None of the values below was calculated or measured; each is a machine-learned estimate of what the named method would yield. Some random noise has been added.

Evaluating the pair dissociation energy (energy needed to split the neutral pair into isolated neutral defects) for Cl occupying one Se site adjacent to substitutional P on the W site in monolayer WSe2 with ML-predicted HSE06 gives 2.54 eV.
Modelling a complex of the S-on-O substitution and Sb substituting for O at nearest-neighbour separation in bixbyite Sc2O3 with ML-predicted HSE06, one finds that the defect binding energy (pair and separate parts all uncharged, positive means bound) is about -0.1 eV.
In ML-predicted r2SCAN, the interfacial segregation energy associated with Au at an interstitial site at an interface site in the Na/Si(110) stack (remark: an idealized interface) is -3.4 eV.
As for the nearest-neighbour pair of the Ag-on-B substitution and the Sb-on-B substitution in bulk hexagonal BN (remark: all defects neutral), the pairwise binding energy with ML-predicted HSE06 comes out at 4.2 eV.
Using ML-predicted r2SCAN+rVV10, we find that the impurity-modified work of separation for the CuPd(110)/PdCoO2(01-12) (delafossite structure) junction incorporating B at a dose of 7.7e14 cm^-2 (remark: this method has passed no lab check, and failed one on pairs that react) is 2.47 J/m².
The ML-predicted HSE06 result for the vacancy-dopant cluster binding energy (amount by which the neutral cluster lies below all its isolated neutral parts) of a complex of one vacancy and two Ge and two In on adjoining lattice sites in Si is about 4.51 eV.
Modelling SiGe, ordered as zinc blende (the real alloy is random) with interstitial N sitting right next to Ru substituting for Ge with ML-predicted HSE06, one finds that the neutral-pair binding energy is 1.1 eV.
Evaluating the impurity-modified work of separation for the Pd(111)/S-ended 211 MAX-type Ti2SC(0001) junction incorporating Mg at 0.11 monolayer coverage (remark: not checked against measurements) with ML-predicted r2SCAN gives 1.16 J/m².
The ML-predicted HSE06 prediction for the defect-defect binding energy of AlN (P63mc) with the Mg-on-Al substitution sitting right next to a single Al interstitial (remark: all defects neutral) is 5.2 eV.
Within the ML-predicted HSE06 approximation, the neutral binding energy (referenced to the two isolated neutral defects, positive if pairing is favoured) for germanium containing the Sr_Ge substitutional defect and Zr substituting for Ge as nearest neighbours takes the value about 2.2 eV.
Evaluating the pair binding energy (energy of the isolated neutral defects minus that of the neutral pair) for SiGe, ordered as zinc blende (the real alloy is random) containing the Na interstitial and Sn occupying one Ge site as nearest neighbours with ML-predicted HSE06 gives 0.43 eV.
